At the ML-r2SCAN meta-GGA level, Hf2AgLaN4 (Cmcm) (calculated at 300 K) shows an isotopically pure lattice thermal conductivity of 3.3 W/(m K). At the ML-PBE0 level, Dy2O3 (P-3m1) shows a static permittivity of 18.8.